Estimated by a model fitted to DFT

| compound | system | theory | remark | result |
|---|---|---|---|---|
| wurtzite ZnO | Sn_Zn substitutional defect in the first coordination shell of Ni at an interstitial site | ML-predicted HSE06 | shallow levels aren't counted | thermodynamic +3/+2 level above the valence band 1.07 eV |
| WSe2 | interstitial Ge with charge 0, bulk 2H | ML-estimated r2SCAN | - | hopping barrier for long-range diffusion 1.11 eV |
| zinc-blende GaP | first-neighbour pair formed by N on the P sublattice and an interstitial Mn atom | estimated HSE06 | - | binding energy (positive if they attract) (N_P(0) + Mn_i(0) → N_P–Mn_i(0)) 0.37 eV |
| ZrO2 | Ag interstitial in the 0 charge state, monoclinic | estimated r2SCAN | - | migration barrier 1.95 eV |